Estimated by a model fitted to DFT

ML-r²SCAN+rVV10 gives Os (0001) on a N-terminated Ti3AlN (111) (antiperovskite structure) substrate (remark: this method has passed no lab check, and failed one on pairs that react) an interface separation energy of 4.54 J m-2.